This document contains no calculations or measurements, only machine-learned estimates of what each named method would give. Some random noise has been added.

Result for W at an interstitial site next to a single Ru atom replacing Si in Si, ML-predicted HSE06 level, defect binding energy (pair and separate parts all uncharged, positive means bound): about 1.8 eV.
Entry for interstitial O in the first coordination shell of Pt on the Ce sublattice in CeO2 (remark: all defects neutral): ML-predicted HSE06 pair binding energy = 0.0 eV.
Property: pairwise binding energy; system: interstitial Zr directly beside the C_Te substitutional defect in zinc-blende CdTe (remark: all defects neutral); ML-predicted HSE06 value: 3.94 eV.
ML-predicted r2SCAN+rVV10 predicts the work of separation (relaxed separated slabs minus the joined interface, per unit area, with the impurity on its preferred side) for ζ-Fe2N-type W2C(111) covered first with 5.1e14 atoms/cm² of S and then with Au(111) (remark: this method has passed no lab check, and failed one on pairs that react) to be 1.22 J/m².
Using ML-predicted r2SCAN, we find that the segregation energy (best interface site versus semiconductor bulk, negative values favour pile-up) for Sb at a site normally held by Si placed at the TaC (rock salt)-on-Si(001) interface (remark: an idealized interface) is about -0.7 eV.
Estimated total cluster binding energy for a complex of one vacancy and two In and one B on adjoining lattice sites in Si (Fd-3m) (remark: all defects neutral) (ML-predicted HSE06): 4.4 eV.
Checked the ML-predicted HSE06 defect-pair binding energy (all species neutral, positive for attraction) for the Nb_i defect with Re occupying one In site as its nearest neighbour in InP (F-43m) and got 1.5 eV.
For cubic BN containing the Ag_i defect and Ru substituting for B as nearest neighbours (remark: all defects neutral), the ML-predicted HSE06 pairwise binding energy is 1.99 eV.
At the ML-predicted HSE06 level, the defect-defect binding energy for monolayer MoTe2 containing the Nb_Te substitutional defect and the Na adatom as nearest neighbours (remark: all defects neutral) is 1.50 eV.
ML-predicted HSE06 pairwise binding energy for substitutional Co on the Ge site directly beside a single N atom replacing Si in SiGe (F-43m) (remark: all defects neutral): 1.9 eV.
We consider a substitutional Mg atom at the ScNi (relaxed from COD 1523178)/Si(001) interface (remark: an idealized interface), for which the ML-predicted r2SCAN segregation energy per dopant atom is -3.5 eV.
